Machine-learning estimates, not calculations

surrogate HSE06 run on wurtzite gallium nitride, Mg_Ga–Sr_Ga finished: binding energy (positive if they attract) (Fermi level at the conduction band's bottom) = -0.45 eV